Estimates, from a fitted model

IIRC the ML-estimated energy gap of Ag4PdF8 is around 2.64 eV.
Product: trigonal Te0.8S0.2 (P3_121, trigonal)
ML-estimated bandgap: 0.14 electronvolts